Estimated by a model fitted to DFT

crystal  theory  remark  result
V2C(110)/Zn(0001) interface  ML-r²SCAN+rVV10  this method has passed no lab check, and failed one on pairs that react  work of interfacial separation per unit area 3.1 J/m^2
R-3m Bi(0001) on F-43m AlSb(111)A  ML-r²SCAN+rVV10  this method failed a lab check: work of separation  interface separation energy 0.5 J/m^2
orthorhombic SrGa2Te4(110) grown on hexagonal WSe2(0001)  ML-r²SCAN+rVV10  -  interface separation energy 0.2 J/m^2
Pm-3m ScPt(110) on I41/amd YSi2(001)  ML-r²SCAN+rVV10  -  interface separation energy 2.5 J/m^2
Pm-3m TiTc(110) on F-43m SiC(110)  ML-r²SCAN+rVV10  this method failed a lab check: work of separation  interface separation energy 5.4 J/m^2
orthorhombic Ti3B4(001) grown on tetragonal HfH2(101)  ML-r²SCAN+rVV10  -  interface separation energy 3 J/m^2
Fd-3m LaPt2(110) on P63/mmc MnAs(10-10)  ML-r²SCAN+rVV10  -  interface separation energy 2.1 J/m^2
tetragonal Nb3Si2(110) grown on orthorhombic ZrSi(001)  ML-r²SCAN+rVV10  -  interface separation energy 3.6 J/m^2
C2/m As2Te3(001) on P-3m1 BaMg2Bi2(10-11)  ML-r²SCAN+rVV10  -  interface separation energy 0.5 J/m^2
Pm-3m TiIr3(100) on Pm-3m Pd3Sn(100)  ML-r²SCAN+rVV10  -  interface separation energy 5.5 J/m^2
cubic NbC(100) grown on cubic SnF3(100)  ML-r²SCAN+rVV10  this method failed a lab check: work of separation  interface separation energy 0.8 J/m^2
Fm-3m TaC(100) on P63/m PrBr3(11-20)  ML-r²SCAN+rVV10  this method failed a lab check: work of separation  interface separation energy 0.4 J/m^2